The (10-12) facet of Ta2V3Pt [P63/mmc] was studied in ML-r²SCAN, where its WF equals 3.98 eV.
ScBiTe3 [I4cm] was studied in ML-PBEsol, on the structure from r²SCAN+rVV10, where its ion-clamped dielectric constant equals 20.4.
Within ML-r²SCAN, the (0 1 1) facet of TiSn2Au [P2/m] is found to have a WF of 4.35 eV.
SbZr/Al2O3 was studied in ML-r²SCAN (remark: a learned potential made the glass; this method failed a lab check), where its effective gate work function φm,eff equals 4.02 eV.